Estimates, from a fitted model

Columns: ML-estimated room-temperature thermal conductivity [W/m·K]; ML-estimated volume per atom [Å³]; ML-estimated Debye temperature [kelvin]; ML-estimated heat of formation [eV/atom]
cadmium strontium fluoride Cd0.51Sr0.49F2: 2.1 14.63 320 -3.3
TbTa2ClO4: 4.3 14.33 340 -2.9
GeO (Pnma): 5.1 15.01 350 -1.4
BaCu0.62In1.38P2 (I4/mmm): 2.3 24.4 280 -0.70
gallium silver lead sulfide Ga5AgPb2S10: 0.9 22.8 240 -0.74
Si7Sb: 17 21.3 460 0.02
Mn0.97Co0.03O: 6.4 11.08 500 -2.0
Ag3In2(AsO4)3: 2.3 13.24 320 -1.4
Ni3NF3: 7.1 10.53 460 -1.4
Sr0.9Ca0.1IBr: 0.60 35.6 160 -2.2
Ca2.958Fe0.042In2Ge3O12H0.28: 3.9 12.52 480 -2.4
InAs0.38Sb0.62: 6.9 31.7 220 -0.19
hafnium nickel antimonide HfNiSb: 11 17.40 280 -0.67
YBrO: 3.9 20.2 260 -3.3
Cu3NbS3.99Se0.01: 4.0 20.3 290 -0.72
samarium aluminum sulfide Sm3Al5S12: 1.6 21.0 360 -1.8
calcium copper antimonide Ca5Cu2Sb6: 10 27.5 250 -0.80
CaAg2GeSe4: 0.48 24.6 170 -0.72
Cd0.98Be0.02Te: 3.3 33.0 160 -0.49
neodymium indium oxide Nd3In5O12: 5.8 13.95 410 -2.6
dysprosium silver chloride DyAgCl4: 0.57 25.3 170 -1.9
Ba3Sb2: 0.9 42.0 160 -1.2
Cd2Si: 7.4 21.9 270 0.02
SiAg3P7: 1.6 19.04 330 -0.13
tantalum iron phosphide TaFeP8: 9 14.85 620 -0.45
Y0.98Yb0.02NO3: 2.6 12.82 370 -2.0
AlAg4P3Pb3S11: 0.40 22.1 200 -0.46
Cu3SiS4: 2.7 17.48 340 -0.53
BeSiAs2: 63 18.75 460 -0.29
PtNiAs: 8 13.81 230 -0.34
sodium tantalum selenide Na3TaSe4: 0.8 26.2 160 -1.1
Nb2HgS6: 2.3 20.8 220 -0.8